Estimates, from a fitted model

One useful number: La0.47Ce0.53Sn3 (Pm-3m) has an ML-estimated Debye temperature θ_D of 202 kelvins.
CaGa9Ni2 is known to have a room-temperature ML-estimated Debye temperature of 316 kelvins.
OK so TbHfNi has an ML-estimated Debye temperature of 220 K.
Keep in mind that the ML-estimated Debye temperature of LaIrAl4P2 is 377 kelvins.
At room temperature, Ni6Mo6N has an ML-estimated Debye temperature Θ_D of 548 kelvin.
Reminder to self: ML-estimated Debye characteristic temperature of Hg12W = 110 kelvins.
What's the ML-estimated Debye temperature of PdSeO? It's 238 K.
Input parameters for Lu2NiGa8: ML-estimated Debye temperature = 300 K